Surrogate-model predictions

Crystal & Symmetry & Case & Functional & Remark & Result \\
\hline
rock-salt MgO & - & complex of a Na_Mg substitution and a manganese interstitial & ML-HSE06 & shallow levels aren't counted & CBM-referenced depth of ε(+3/+2) 5.28 eV \\
monoclinic ZrO2 & - & La on Zr's site next to interstitial Na & ML-predicted HSE06 & shallow levels aren't counted & distance of the +2/+1 level below the conduction band 4.94 eV \\
zinc-blende ZnTe & - & complex of an Ag atom occupying a Zn site and a H atom at an interstitial site & surrogate HSE06 & shallow levels aren't counted & CBM-referenced depth of ε(0/-2) 0.6 eV \\
α-quartz SiO2 & - & N on O's site next to Te on O's site & ML-HSE06 & shallow levels aren't counted & energy of the +1/0 transition below the conduction band bottom 4.58 eV \\
wurtzite AlN & - & substitutional Cd on the Al sublattice paired with Y substituting for Al & ML-HSE06 & shallow levels aren't counted & energy of the 0/-1 transition below the conduction band bottom 4.59 eV \\
rutile TiO2 & P42/mnm & Ge at a site normally held by Ti directly beside one Ta atom in place of a host Ti atom & estimated HSE06 & shallow levels aren't counted & +1/0 transition level relative to the CBM (downward) 0.18 eV \\
4H-SiC & - & complex of gold in place of one carbon atom and tin substituting for carbon & ML-estimated HSE06 & shallow levels aren't counted & E_C − ε(+1/0) 2.09 eV \\
wurtzite GaN & P63mc & nearest-neighbor pair of Fe replacing a Ga atom and a Cu atom occupying a Ga site & ML-HSE06 & shallow levels aren't counted & 0/-1 level below the conduction band minimum 2.49 eV \\
m-HfO2 & - & phosphorus on the oxygen site next to a copper atom at an interstitial site & ML-predicted HSE06 & shallow levels aren't counted & CBM-referenced depth of ε(+6/+4) 4.02 eV \\
diamond cubic Si & #227 & complex formed by vanadium at a substitutional site and Pt at a substitutional site & ML-predicted HSE06 & shallow levels aren't counted & transition level below conduction band (0/-1) 0.36 eV \\
zinc-blende InP & - & Ga_P-Ti_In pair & surrogate HSE06 & shallow levels aren't counted & charge transition level (+1/0) below the conduction band minimum 0.83 eV \\
Hf0.5Zr0.5O2 in hafnia's polar orthorhombic form, with Hf and Zr in alternate (001) planes & - & Be_Hf-Ca_Hf complex & ML-HSE06 & shallow levels aren't counted & E_C − ε(0/-1) 4.28 eV \\